# Predictions of a model fitted to DFT for known or invented materials (not calculations)

Crystal	Symmetry	System	Method	Defect formation energy [eV]
Ta2RhH2	No. 139	neutral Ta vacancy (V_Ta), under tantalum-rich conditions	ML-DFT-r2SCAN	1.62
Cs3BeIr4	No. 59	neutral Ir vacancy (V_Ir), under iridium-rich conditions	ML-r²SCAN+rVV10	1.03
Ti3Os2C2	No. 166	neutral C vacancy (V_C), under carbon-rich conditions	ML-DFT-r2SCAN	1.36
Ag2Al2Te3S	No. 5	neutral S vacancy (V_S), under sulfur-rich conditions	ML-DFT-r2SCAN	2.94
MnGeTeO6	Pna21	neutral O vacancy, O-rich	ML-r²SCAN+U	2.60
Sr4AlB3As4O20	P31	neutral O vacancy, O-rich	ML-r²SCAN+rVV10	1.94
TaPd2Au2	No. 12	neutral Pd vacancy (V_Pd), under palladium-rich conditions	ML-DFT-r2SCAN	1.71
Ag2HgSnTe2Se2	No. 5	neutral Se vacancy (V_Se), under selenium-rich conditions	ML-DFT-r2SCAN	1.37